Output of a DFT surrogate:

According to ML-DD-r2SCANH with spin-orbit coupling, tetragonal RhCu15B16S32 [No. 81] has a predicted band gap Eg of 1.61 eV.

At the ML-r2SCAN+rVV10 with HSE06 band edges level, monolayer MoSSe (S side down) on Ru(10-11) (remark: this method failed a lab check) shows an Ec − EF at the interface of 0.74 eV.

According to an ML model of a dielectric-dependent hybrid with spin–orbit coupling, the β-(Al0.25Ga0.75)2O3–β-Al0.75In0.25GaO3 heterointerface on β-In0.25Ga1.75O3(−201) (remark: this method failed a lab check) has a conduction-band edge of β-Al0.75In0.25GaO3 above that of β-Al0.5Ga1.5O3 of 0.23 eV.

At the ML-r2SCAN+rVV10 level, P63mc Ru7B3(10-10) on P21/c LaTaO4(100), fit 2 (remark: this method failed a lab check) shows an ideal work of separation of 1.62 J m-2.

According to ML-r2SCAN, a (100)-oriented surface of orthorhombic intermetallic MgGa2Al [No. 62] has a WF of 3.92 eV.

According to ML-r2SCAN+rVV10, triclinic ordered CdTe0.8Se0.2 [No. 2] (temperature: 300) has an isotopically pure average lattice thermal conductivity at 300 K (r2SCAN, BTE) of 2.54 W/(m·K).

At the ML-r2SCAN+rVV10 with HSE06 band edges level, Os(0001) on KTaO3(110) (cubic perovskite structure) shows an Ec − EF at the interface of 0.00 eV.

At the ML-r2SCAN with HSE06 band edges level, Mg2Au on diamond(001) (remark: this method failed a lab check) shows an Ec − EF at the interface of 4.55 eV.

At the ML-HSE06 level, tetragonal ordered Ba0.8Ca0.2ZrO3 [No. 121] shows a predicted band gap Eg of 4.89 eV.

According to ML-r2SCAN, a-Ti65Ta31Ni4 (at.%) (remark: a learned potential made the glass; the modulus is about 15% above a fully relaxed glass's) has a modulus of elasticity of 96 GPa.

At the ML-r2SCAN and HSE06 level, trigonal BaMnO2 (barium manganese oxide) [No. 143] shows an optical dielectric constant of 3.92.

At the ML-r2SCAN level, PdGe2 [C2/c] (remark: without LO-TO splitting) shows a highest phonon wavenumber at q = 0 (without LO–TO splitting) of 220 cm-1.

According to ML-r2SCAN+rVV10, amorphous Ge24Se49S17Te10 (remark: a learned potential made the glass) has a density ρ of 3.99 g/cm³.

According to ML-r2SCAN, monoclinic Na2SiS3 [No. 14] has a hole effective mass of 2.89 m0.

According to ML-r2SCAN, monoclinic KIn2Se2O10H2 [No. 12] has an electron effective mass of 0.80 m0.

According to ML-r2SCAN, the (010) surface of Ag2TiO3 [Aem2] has an ionization potential of 5.77 eV.

At the ML-r2SCAN+rVV10 level, a (11-1)-oriented surface of monoclinic Na2MnSn2S6 (sodium manganese tin sulfide) [No. 12] shows an ionization potential of 5.23 eV.

At the ML-r2SCAN level, Mg5Se2SO2 [P21/m] shows a bulk modulus of 85 GPa.

According to ML-r2SCAN+rVV10, monoclinic C2H8CdCl3N [No. 14] has a hole effective mass of 3.8 m0.

At the ML-r2SCAN and r2SCAN+rVV10 level, monoclinic Y2SnSe4 (yttrium tin selenide) [No. 12] shows a static εr of 36.6.

At the ML-r2SCAN+U and HSE06 level, triclinic MnErTeO6 [No. 2] shows an optical dielectric constant of 4.04.

At the ML-r2SCAN level, rhombohedral Ra9Zn6Sn5O20 (radium zinc tin oxide) [No. 148] shows an ε_elec from r2SCAN of 4.56.

According to ML-r2SCAN+rVV10 with HSE06 band edges, a film of SiC2N4 (100) [Pn-3m] on Al2O3 (01-12) [R-3c] has a valence-band edge of SiC2N4 above that of Al2O3 of 1.33 eV.

At the ML-HSE06 with spin–orbit coupling level, the AlAsP (12.5% P)–Al0.4375Ga0.5625As0.9375Sb0.0625 heterointerface on GaAs(001) (remark: this method failed a lab check) shows a valence-band edge of AlAs0.875P0.125 above that of Al0.4375Ga0.5625As0.9375Sb0.0625 of -0.53 eV.